Surrogate-model predictions

| formula | symmetry | system | theory | remark | result |
|---|---|---|---|---|---|
| orthorhombic YF3 | - | As interstitial in the +1 charge state | ML-predicted r2SCAN | - | migration energy 1.02 eV |
| BAs | - | N_i^+3, zinc-blende | ML-predicted HSE06 | - | rate-limiting migration barrier 1.56 eV |
| rutile GeO2 | - | substitutional Lu on the Ge sublattice diffusing with a Ge vacancy carrying total charge -5 | ML-r2SCAN | - | kinetic barrier to long-range diffusion 2.83 eV |
| zinc-blende ZnS | F-43m | N_S substitution next to a Fe_i interstitial | estimated HSE06 | - | binding energy (attraction positive) for N_S(-1) + Fe_i(+2) → N_S–Fe_i(+1) 1.77 eV |
| monoclinic HfO2 | - | Hf vacancy paired with P occupying one Hf site at nearest-neighbour distance | estimated HSE06 | shallow levels aren't counted | ε(0/-3) above the valence band maximum 1.74 eV |
| β-Ga2O3 | - | Zn replacing a Ga atom paired with interstitial O | ML-estimated HSE06 | shallow levels aren't counted | ε(+1/0) − E_V 0.8 eV |
| cubic Y2O3 | Ia-3 | Ge substituting for Y next to a Lu_Y substitution | surrogate HSE06 | shallow levels aren't counted | +2/+1 level relative to the VBM 0.41 eV |
| tetragonal SrTiO3 | - | Ge on Sr's site next to Mo on Sr's site | ML-predicted HSE06 | - | pair binding energy at total charge +4 0.22 eV |
| 2H-WS2 | - | interstitial hydrogen beside selenium at a sulfur site | ML-estimated HSE06 | - | binding energy of the pair in charge state -1 0.06 eV |
| Si2N2O | Cmc21 | nearest-neighbor pair of B on the Si site and As at a Si site | ML-HSE06 | - | neutral-state association energy 4.24 eV |
| wurtzite AlN | - | O_N substitution paired with tin replacing an aluminum atom | ML-predicted HSE06 | - | pair binding energy at total charge +2 -0.88 eV |
| diamond-cubic Ge | - | Na at an interstitial site and Zr occupying one Ge site on neighbouring sites | ML-estimated HSE06 | - | binding energy for all-neutral constituents 0.15 eV |
| HfZrO4 | Pc | P on the O sublattice with W on the Hf sublattice as its nearest neighbour, an ordered alloy | surrogate HSE06 | - | energy lowering upon pairing, P_O(-1) + W_Hf(0) → P_O–W_Hf(-1) 0.71 eV |
| NiSi2 | Fm-3m | S_Ni + V_Ni complex, fluorite-type | ML-predicted r2SCAN | - | migration barrier 2.65 eV |
| MgO | - | Fe in interstitial configuration, q = +1, rock-salt | estimated r2SCAN | - | migration barrier 0.29 eV |
| Y3Al5O12 | - | interstitial Pd, q = 0, garnet | ML-r2SCAN | - | diffusion barrier 0.55 eV |